ML estimates for materials that may not exist

RhCa (Cmcm) / ML-r²SCAN (remark: without LO-TO splitting) / highest zone-center phonon frequency: 232 cm⁻¹
ZrRhSn (P-62c) / ML-r²SCAN (remark: without LO-TO splitting) / highest zone-center phonon frequency: 225 cm⁻¹